Estimates, from a fitted model

For each compound: ML-estimated energy gap [electron-volts]; ML-estimated total thermal conductivity [W/mK]
Mg1 O2 Rb2: 4.08, 1.68
H2 Mg1 O2 Sr2: 3.59, 2.86
WSSe0.94O0.06: 1.79, 28.3
Rh0.67O1.6Se0.4: 1.93, 5.9
S0.2N0.8: 4.34, 3.69
LaBi0.9Au0.1SSeO: 0.57, 0.99
Br1 Pb1 S1: 2.08, 0.67
Na1 O8 Tb1 W2 (Pbcn, no. 60): 4.26, 2.49
Bi6 Cd3 I1 S10: 1.30, 0.55
Ga4GeC4: 1.83, 7.9
CsAsS2: 2.63, 0.98
Ba1 Dy2 O8 Sn2 (C2/c, no. 15): 4.32, 2.40
ordered Ge1.5Si1.5N4: 4.41, 29.5
Ge0.2Pb0.8Se0.7Te0.3: 0.32, 0.58
CsMn0.7Sn0.3I3 (Pnma, no. 62): 2.36, 0.301
Ni0.9Pd0.1S1.96: 0.31, 6.1
Mg1 Na1 P1 S4: 3.55, 1.66
Bi1.31Sb0.69Te3: 0.15, 1.23
Bi3 Cu1 Lu1 Se7: 0.66, 0.57
CaMg0.1Zn1.9Sb2: 0.28, 2.08
Ba2 O6 Sn1 Ti1: 3.26, 4.67
Ba1 Bi2 Se4 (C2/m, no. 12): 0.69, 0.60
Ge0.1Pb0.97Se0.9S0.03: 0.30, 0.84
Cs0.98K0.02NiF3: 4.95, 1.92